Approximate values from a learned model for real and hypothetical materials.

Calculations on Mo3Mg4 in I4/mmm with ML-r²SCAN yield a density of 4.95 g/cm3.
Calculations on HfSn(LaO3)2 in Pmmn with ML-r²SCAN yield a density of 7.08 g/cm3.
Calculations on MgW2 in P63/mmc with ML-r²SCAN yield a density of 12.5 g/cm3.
With ML-r²SCAN, we obtain for La3Cu8As7Ru9 in P2/m a density of 9.2 g/cm3.
With ML-r²SCAN, we obtain for Rh2PdPt in P2/m a density of 14.6 g/cm3.
With ML-HSE06+D3, we obtain for Mg4Te3S in Pmm2 a density of 3.62 g/cm3.
Calculations on Cs2Li2GeO4 in R3m with ML-r²SCAN yield a density of 4.61 g/cm3.
Calculations on La6MgPa2 in Immm with ML-r²SCAN yield a density of 7.16 g/cm3.